# Neural-network predictions (not calculations)

Formula & Theory & Electron Schottky barrier [eV] \\
\hline
interface between Cu(001) and Li3PO4(110) & ML-r2SCAN+rVV10 with HSE06 band edges & 4.46 \\